Output of a DFT surrogate for real and hypothetical materials (not first-principles results):

Within ML-r2SCAN meta-GGA, the (210) surface of MgCdSeS in Pna21 (from the bulk band edges) is found to have an ionization potential (IP) of 6.44 eV.
The (511) surface of GeN2 in Pa-3 (from the bulk band edges) was studied in ML-HSE06 hybrid DFT, where its ionization potential (IP) equals 6.46 eV.
Within ML-HSE06 hybrid DFT, the (001) surface plane of MnNaO4 in Pnma, No. 62 (from the bulk band edges) is found to have an ionization potential (IP) of 8.95 eV.
Within ML-HSE06 hybrid DFT, the (10-1) surface plane of Pb2CdTa7Sr7Cs7S31 in P2_1, No. 4 (from the bulk band edges) is found to have an ionization potential (IP) of 5.29 eV.
The (0001) surface plane of ScAgO2 in R-3m, No. 166 (from the bulk band edges) was studied in ML-r2SCAN meta-GGA, where its ionization potential (IP) equals 3.89 eV.
Within ML-HSE06 hybrid DFT, the (010) surface plane of Ga4O3 in Pnnm, No. 58 (from the bulk band edges) is found to have an ionization potential (IP) of 5.51 eV.
The (001) surface plane of PbFe2Mn2S10H2 in C2/m, No. 12 (from the bulk band edges) was studied in ML-HSE06 hybrid DFT, where its ionization potential (IP) equals 5.45 eV.
Within ML-r2SCAN meta-GGA, the (001) surface plane of LiK2BO3 in C2, No. 5 (from the bulk band edges) is found to have an ionization potential (IP) of 3.20 eV.
The (01-12) surface plane of TiBa4O6 in R-3c, No. 167 (from the bulk band edges) was studied in ML-r2SCAN meta-GGA, where its ionization potential (IP) equals 2.29 eV.
Within ML-r2SCAN meta-GGA, the (010) surface plane of ZnSiAsP in Cc, No. 9 (from the bulk band edges) is found to have an ionization potential (IP) of 5.40 eV.
Within ML-HSE06 hybrid DFT, the (110) surface plane of ErAgCl4 in P2/c, No. 13 (from the bulk band edges) (remark: 4f levels left out) is found to have an ionization potential (IP) of 8.11 eV.
The (001) surface plane of AlLuO3 perovskite (from the bulk band edges) was studied in ML-HSE06 hybrid DFT, where its ionization potential (IP) equals 7.29 eV.
The (010) surface of Zr(SeO3)2 in P21/c (from the bulk band edges) was studied in ML-r2SCAN meta-GGA, where its ionization potential (IP) equals 7.82 eV.
The (11-22) surface of Zn9Cd3Te2Se10 in P31m (from the bulk band edges) was studied in ML-r²SCAN+rVV10, where its ionization potential (IP) equals 5.51 eV.
The (100) surface plane of BiP in F-43m, No. 216 (from the bulk band edges) was studied in ML-r2SCAN meta-GGA, where its ionization potential (IP) equals 4.53 eV.
The (10-1) surface of Bi2Te3 in P21/m (from the bulk band edges) was studied in ML-HSE06 hybrid DFT, where its ionization potential (IP) equals 5.27 eV.
Within ML-r2SCAN meta-GGA, the (1-11) surface plane of GaPr4S3Br3NCl3 in P1, No. 1 (from the bulk band edges) (remark: 4f levels left out) is found to have an ionization potential (IP) of 6.37 eV.
The (041) surface plane of Y2FrF7 in Cmmm, No. 65 (from the bulk band edges) was studied in ML-r2SCAN meta-GGA, where its ionization potential (IP) equals 8.75 eV.
The (100) surface plane of MnCaSbF in P4/nmm, No. 129 (from the bulk band edges) was studied in ML-r²SCAN+rVV10, where its ionization potential (IP) equals 3.65 eV.
The (010) surface plane of ScSbO4 in Cmmm, No. 65 (from the bulk band edges) was studied in ML-r²SCAN+U, where its ionization potential (IP) equals 7.97 eV.
The (110) surface plane of Pb4MgCa3Se8 in P4/mmm, No. 123 (from the bulk band edges) was studied in ML-HSE06 hybrid DFT, where its ionization potential (IP) equals 4.28 eV.
Within ML-r2SCAN meta-GGA, the (001) surface plane of AlLiCl4 in P2_1/c, No. 14 (from the bulk band edges) is found to have an ionization potential (IP) of 8.45 eV.
Within ML-HSE06 hybrid DFT, the (11-1) surface plane of Re2CuO8 in C2/m, No. 12 (from the bulk band edges) is found to have an ionization potential (IP) of 9.38 eV.
The (120) surface plane of TaAcO4 in P2/c, No. 13 (from the bulk band edges) was studied in ML-r2SCAN meta-GGA, where its ionization potential (IP) equals 6.83 eV.
Within ML-HSE06 hybrid DFT, the (100) surface plane of PLa3O6 in Ibam, No. 72 (from the bulk band edges) is found to have an ionization potential (IP) of 4.08 eV.
Within ML-r²SCAN+rVV10, the (001) surface plane of La2SeSO in P-1, No. 2 (from the bulk band edges) is found to have an ionization potential (IP) of 5.90 eV.
The (100) surface of Rb2SrNpTe4 in P2/m (from the bulk band edges) was studied in ML-r²SCAN+rVV10, where its ionization potential (IP) equals 3.41 eV.
Within ML-r²SCAN+rVV10, the (001) surface plane of AgAlH4·H2O in P2_1/c, No. 14 (from the bulk band edges) is found to have an ionization potential (IP) of 5.89 eV.
The (100) surface plane of Cu5I4Cl4 in C2/m, No. 12 (from the bulk band edges) was studied in ML-HSE06 hybrid DFT, where its ionization potential (IP) equals 6.40 eV.
Within ML-r²SCAN+U, the (100) surface plane of SnNa2O3 in C2/c, No. 15 (from the bulk band edges) is found to have an ionization potential (IP) of 4.73 eV.
The (010) surface plane of Na2LiRhC6N6 in P2_1/c, No. 14 (from the bulk band edges) was studied in ML-r2SCAN meta-GGA, where its ionization potential (IP) equals 8.38 eV.
The (111) surface plane of GdBiO3 in C2/c, No. 15 (from the bulk band edges) was studied in ML-r2SCAN meta-GGA, where its ionization potential (IP) equals 5.37 eV.